Task: estimate the ML-r2SCAN+rVV10 with HSE06 band edges result for Fm-3m Co(110) on Pm-3m PbTiO3(100) (remark: this method failed a lab check).
Answer: φ_Bn 0.42 eV